Please note that all values here are machine-learned estimates of the indicated method's results, not actual calculations or measurements. Some random noise has been added.

If you need the segregation energy for boron substituting for Si at the buried interface of YGa (relaxed from COD 2310244)-covered Si(111) (remark: an idealized interface), ML-estimated DFT (r2SCAN) gives -0.5 eV.
With the ML-estimated DFT (r2SCAN) functional, the interface segregation energy (lowest-energy interface site minus semiconductor bulk site) for the Hf_i defect at the boundary between Si(111) and a film of W (remark: an idealized interface) works out to about -2.0 eV.
With exchange and correlation described by ML-estimated DFT (r2SCAN), the separation energy per unit area (after relaxation, impurity kept on the side that minimizes the energy) for the Pt(111)-on-PtCoO₂(011̄2) interface carrying 1.9 atoms/nm² of silicon (remark: not checked against measurements) is 1.9 J m⁻².
For diamond-cubic Ge (Fd-3m) containing the tantalum interstitial attached to a complex of one vacancy and one Te on adjoining lattice sites, the sequential binding energy (energy with which the preformed neutral cluster holds one further neutral interstitial) expected from ML-estimated hybrid DFT (HSE06) is 2.74 eV.
In the ML-estimated DFT (r2SCAN) description of a single gallium atom replacing Ge at the plane of contact between alpha-FeSi₂ and Ge(001) (remark: an idealized interface), the segregation energy (best interface site versus semiconductor bulk, negative values favour pile-up) is about -0.5 eV.
ML-estimated hybrid DFT (HSE06) predicts the binding energy (positive if they attract) (between neutral defects) for a defect pair of O at an interstitial site and a C atom occupying a P lattice site in ZB InP to be about 0.5 eV.
This section concerns the Nb(110)-on-LiTaO₃(101̄0) interface carrying 10.7 atoms of fluorine per square nanometre (remark: this method failed a lab check: a work of adhesion's change between two substrates), whose relaxed work of separation (cost per unit area of detaching the film, with the impurity on the more favourable face) in ML-estimated r2SCAN+rVV10 is 1.10 J m⁻².
For reference, the ML-estimated DFT (r2SCAN) relaxed separation work (lower of the values for leaving the impurity on the film or on the substrate) for CaWO₄(001) covered first with carbon impurities at 7.3e14 cm⁻² and then with Ir(111) (remark: not checked against measurements) is about 0.01 J m⁻².
Property: interstitial trapping energy; system: diamond-cubic Ge (Fd-3m) containing nickel at an interstitial site attached to a single Sb3V defect (remark: all defects neutral); ML-estimated hybrid DFT (HSE06) value: about 2.53 eV.
[ML-estimated DFT (r2SCAN)] The segregation energy for one platinum atom in an interstitial position at an interface site in the RhSn/Si(111) stack (remark: an idealized interface) is -1.80 eV.
For the sodium interstitial at the buried interface of V₃Si-covered Si(110) (remark: an idealized interface), the ML-estimated DFT (r2SCAN) segregation energy (best interface site versus semiconductor bulk, negative values favour pile-up) is -1.3 eV.
